Estimates for ideal, clean interfaces

crystal & method & remark & work of separation [J/m²] \\
\hline
Pnma Ni2Si(101) on P63/mcm Ti5Si3(10-11) & estimated r2SCAN+rVV10 & - & 4.21 \\
cubic BP(110) covered by cubic Na₂S(111) & estimated r2SCAN+rVV10 & - & 0.38 \\
tetragonal LaOBr(001) covered by bcc Mo(110) & estimated r2SCAN+rVV10 & this method failed a lab check: work of separation & 0.56 \\
C40 NbGe₂(0001) covered by tetragonal FeNi(001) & estimated r2SCAN+rVV10 & - & 3.73 \\
cubic PbSe(110) covered by monoclinic Ta₆S(101̄) & estimated r2SCAN+rVV10 & this method failed a lab check: work of separation & 1.99 \\
antiperovskite Ti₃AlN(111) covered by antifluorite Rh₂P(111) & estimated r2SCAN+rVV10 & - & 3.9 \\
Cmcm InI(010) on Pnnm CaCl2(100) & estimated r2SCAN+rVV10 & - & 0.15 \\
Heusler Co₂FeSi(110) covered by cubic Pd₃Sn(100) & estimated r2SCAN+rVV10 & - & 3.71 \\
trigonal Ti₆O(101̄0) covered by bcc Mo(110) & estimated r2SCAN+rVV10 & - & 4.38 \\
orthorhombic PtF₄(010) covered by fcc Pd(110) & estimated r2SCAN+rVV10 & this method failed a lab check: work of separation & 1.8 \\
I4/mcm Nb5Si3(110) on Cmcm Hf3AlN(001) & estimated r2SCAN+rVV10 & - & 3.53 \\
Pbcn Mo2C(111) on Fdd2 Ag2O3(010) & estimated r2SCAN+rVV10 & this method failed a lab check: work of separation & 6.91 \\